Approximate values from a learned model for real and hypothetical materials:

ML-r²SCAN+U gives CdFe3Nb8O24 in P1 an effective mass (holes) of 36 m_0.

ML-r²SCAN+rVV10 predicts that Sr0.43La0.38Se0.19 glass (remark: a learned potential made the glass) has a Young's modulus of 25.2 GPa.

ML-r2SCAN predicts that MnYIr in Cccm has a plasma frequency of 2.48 eV.

ML-r2SCAN predicts that Si0.48K0.3Zr0.12P0.1O1.6 glass (remark: a learned potential made the glass) has an εs of 6.57.

ML-HSE06 with spin–orbit coupling gives the junction between AlAsP (P fraction 0.5) and AlGaAs (Al fraction 0.375) (substrate: GaAs0.3125P0.6875(001)) (remark: this method failed a lab check) a conduction band offset of Al0.375Ga0.625As with respect to AlAs0.5P0.5 of 0.46 eV.

ML-HSE06 with spin–orbit coupling predicts that the junction between Al0.875Ga0.125P0.6875Sb0.3125 and GaAsP (P fraction 0.9375) (substrate: GaP(001)) (remark: this method failed a lab check) has a valence band offset of Al0.875Ga0.125P0.6875Sb0.3125 with respect to GaAs0.0625P0.9375 of 0.59 eV.

ML-r2SCAN gives a pair of Ba_In and In_Ba antisite defects in Ba3InP3 in Pnma (charge: 0) a defect formation energy E_form of a closely spaced antisite pair of 2.07 eV.

ML-r2SCAN gives Y2VO4(AsO4) in I-4m2 a predicted VBM–CBM gap of 3.75 eV.

ML-r²SCAN and HSE06 predicts that KPdF4 in C2/m has a total (electronic + ionic) dielectric constant of 5.39.

ML-r2SCAN predicts that the (130) face of Mn2V5Cr2Si5 in Cmm2 has an energy of chlorine adsorption with the regularized-restored SCAN (r²SCAN) functional of -2.27 eV.

ML-r²SCAN with HSE06 band edges predicts that the AlGaN2(0001)–ScRu interface (remark: this method failed a lab check) has a φBn of 1.54 eV.

an ML model of a dielectric-dependent hybrid with spin–orbit coupling gives BaTiO3/PbTi0.25Ge0.75O3 on KNbO3(001) (remark: this method failed a lab check) a valence band offset of BaTiO3 with respect to PbTi0.25Ge0.75O3 of -0.74 eV.

ML-r²SCAN+rVV10 with HSE06 band edges gives Re(0001) in contact with LiAlO2(100) a φBn of 2.42 eV.

ML-r2SCAN gives Mg2Pd5Si in Pbam a formation energy of -0.73 eV atom⁻¹.

ML-r2SCAN predicts that the a-ZrO2/IrTl interface (remark: a learned potential made the glass) has a work of adhesion Wad for rigid separation of 0.32 J/m^2.

ML-r²SCAN+rVV10 with HSE06 band edges gives P-62m Pd2Si(0001) on P42/nmc ZrO2(001), fit 3 (remark: this method failed a lab check) a φBn of 1.04 eV.